Machine-learning estimates, not calculations

surrogate r²SCAN+rVV10 gives the hexagonal TaS<sub>2</sub>(0001)/hexagonal Na<sub>3</sub>As(0001) interface (remark: this method failed a lab check: work of separation) a work of separation of 0.9 J/m².
surrogate r²SCAN+rVV10 predicts that the pyrite-type PdSb<sub>2</sub>(100)/P-AuBr(001) interface (remark: this method failed a lab check: work of separation) has a work of separation of 0.3 J/m².
surrogate r²SCAN+rVV10 gives the 3C-Ag(111)/monoclinic Bi<sub>2</sub>O<sub>3</sub>(010) interface (remark: this method failed a lab check: work of separation) a work of separation of 0.5 J/m².
surrogate r²SCAN+rVV10 predicts that the cubic CaO(100)/tetragonal AlInP<sub>2</sub>(100) [zincblende (110)] interface has a work of separation of 0.8 J/m².
surrogate r²SCAN+rVV10 predicts that the monoclinic Pt<sub>3</sub>Si(11-1)/TiSi<sub>2</sub>(111) [Fddd] interface has a work of separation of 3.4 J/m².
surrogate r²SCAN+rVV10 gives I4/mmm Pt2Si(100) on P42/mnm MgH2(100) (remark: this method failed a lab check: work of separation) a work of separation of 1.7 J/m².
surrogate r²SCAN+rVV10 gives Fm-3m ScS(100) on F-43m InAs(110) (remark: this method failed a lab check: work of separation) a work of separation of 0.7 J/m².
surrogate r²SCAN+rVV10 predicts that the NiAs-type RhTe(10-10)/cubic BeS(110) interface (remark: this method failed a lab check: work of separation) has a work of separation of 0.3 J/m².
surrogate r²SCAN+rVV10 predicts that P-3m1 MgCl2(0001) on Cmcm CaSO4(001) has a work of separation of 0.2 J/m².
surrogate r²SCAN+rVV10 predicts that the tetragonal Zr<sub>3</sub>Si(110)/monoclinic Pd<sub>5</sub>B<sub>2</sub>(100) interface has a work of separation of 4.2 J/m².
surrogate r²SCAN+rVV10 predicts that the hexagonal Zr(10-10)/tetragonal TaP(103) interface has a work of separation of 4.3 J/m².
surrogate r²SCAN+rVV10 gives P4/nmm LaOBr(001) on R-3m RbYS2(0001) a work of separation of 0.2 J/m².
surrogate r²SCAN+rVV10 gives the 3C-Ag(110)/tetragonal SrNb<sub>4</sub>O<sub>6</sub>(001) interface a work of separation of 1.3 J/m².
surrogate r²SCAN+rVV10 predicts that P63/mmc Tc(10-11) on Pnma PtSi(011) has a work of separation of 3.9 J/m².
surrogate r²SCAN+rVV10 predicts that the hexagonal NbB<sub>2</sub>(0001)/rhombohedral Al<sub>2</sub>O<sub>3</sub>(0001) interface (remark: this method failed a lab check: work of separation) has a work of separation of 1.7 J/m².
surrogate r²SCAN+rVV10 gives P63/mmc Ti2AlN(0001) on Fm-3m ScB12(110) a work of separation of 5.7 J/m².